ML-r2SCAN+rVV10 with HSE06 band edges gives Pm-3n Mo3Ge(100) on R-3m BaNiF6(11-20) (remark: this method failed a lab check) an n-type SBH of 0.5 eV. ML-r²SCAN gives ScGa on Ga2AsP(001) an interface energy of -0.4 J/m². ML-r²SCAN predicts that CdMgGe10Se4S [P1] has an electronic part of the relative permittivity (ε_el) of 12. ML-HSE06 with spin–orbit coupling predicts that InGaAs (37.5% In)/In0.5Al0.25Ga0.25As0.9375Sb0.0625 on a (110) GaAs substrate (remark: this method failed a lab check) has a conduction-band edge of In0.5Al0.25Ga0.25As0.9375Sb0.0625 above that of In0.375Ga0.625As of 0.1 eV.